Re$_2$MgIn$_2$ (I4/mmm, tetragonal) / ML-PBEsol / modulus of elasticity in shear 51 GPa